Machine-learning estimates, not calculations

{"formula": "β-Ga2O3", "case": "nearest-neighbour configuration of one N atom in an interstitial position and Sn on the Ga sublattice", "xc": "ML-estimated HSE06", "binding energy, neutral complex from neutral partners [eV]": 1.9}